These calculated values have been blurred a little, so none is exact

approximate HSE06 gives Be_i, q = +2 in MoS2 (P63/mmc) (bulk 2H) a migration enthalpy (within the (0 0 1) plane) of 0.69 eV. approximate r2SCAN gives the +3 state of interstitial Ta in rutile SnO2 (remark: At the lowest form or the saddle a carrier is only weakly bound, and spreads over much of the supercell) a migration barrier (within the (0 0 1) plane) of 1.63 eV. approximate r2SCAN predicts that Cr migration by the interstitial mechanism in Al2O3 (C2/m) (θ-phase, charge 0, unpaired electrons: 4) has a migration barrier (along [0 1 0]) of 0.35 eV. approximate r2SCAN gives the +2 state of vacancy-assisted S on As sites (with V_As) in In0.5Ga0.5As, with In and Ga in alternate (001) planes (the real alloy is mostly random) (remark: The search reached its limit of time before it had tried every likely hop, so a lower path is likelier than usual; The guest and the vacancy have formal charges of one sign, so they may repel, and be kept together only by the definition) a hopping barrier for long-range diffusion (along [0 1 0]) of 2.6 eV. approximate r2SCAN predicts that Ag migration by the vacancy mechanism in Rh (Fm-3m) (fcc, on Rh's site, paired with a vacancy of Rh) has a kinetic barrier to long-range diffusion (in all three dimensions) of 1.72 eV. approximate r2SCAN gives the Se_P–V_P complex with charge +2 in InP (zinc-blende) (remark: The guest and the vacancy have formal charges of one sign, so they may repel, and be kept together only by the definition) a kinetic barrier to long-range diffusion (in all three dimensions) of 1.88 eV. approximate HSE06 predicts that the Cl interstitial [+1] in In2O3 (Ia-3) (bixbyite) has an energy barrier for diffusion (excluding formation) (in all three dimensions) of 1.29 eV. approximate r2SCAN gives Pd atom at an interstitial site carrying total charge 0 in GaAs (F-43m) (zinc-blende) a migration energy (in all three dimensions) of 0.03 eV. approximate r2SCAN gives In migration by the vacancy mechanism in Ag (Fm-3m) (fcc, on Ag's site, paired with a vacancy of Ag) a migration energy (in all three dimensions) of 0.51 eV.